README: all listed values are machine-learned estimates of what the stated method would give and should not be cited as calculations or measurements. Some random noise has been added.

Our estimated HSE06 estimate of the pair binding energy (energy of the isolated neutral defects minus that of the neutral pair) for SiGe, ordered as zinc blende (the real alloy is random) containing a single O atom replacing Si and a single W interstitial as nearest neighbours is 1.91 eV.
Turning to the nearest-neighbour pair of Nb occupying one Ge site and the Ta interstitial in germanium, the estimated HSE06 binding energy (separated minus paired, all defects neutral) amounts to 1.95 eV.
In the case of S on a host lattice site and vanadium at a site normally held by Si on neighbouring sites in Si (Fd-3m) (remark: all defects neutral), the pair binding energy from estimated HSE06 is 1.97 eV.
With exchange and correlation described by estimated HSE06, the trap binding energy (last interstitial only, all species neutral, positive if trapped) for the defect in Ge made by adding an interstitial Mo atom to a dopant-vacancy complex of composition AsV is 3.34 eV.
The entry for the dopant-decorated vacancy SBe3V in Ge records the estimated HSE06 total binding energy (neutral cluster relative to all its separate neutral parts, positive if bound) as 4.5 eV.
The estimated HSE06 number for the binding energy (drop in energy from two distant neutral defects to one neutral pair) of the 1NN complex of one Al atom in an interstitial position with a substitutional Na atom in silicon is 4.6 eV.
System: Ge (Fd-3m) containing a single H interstitial attached to a cluster of one C substituted next to a vacancy; functional: estimated HSE06; interstitial trapping energy (energy before capture minus energy after, neutral charge states throughout): about 3.4 eV.
For the pair binding energy for the Cd_Ge substitutional defect and Bi occupying one Ge site side by side in SiGe, ordered as zinc blende (the real alloy is random) (remark: all defects neutral), the estimated HSE06 value is about 1.3 eV.
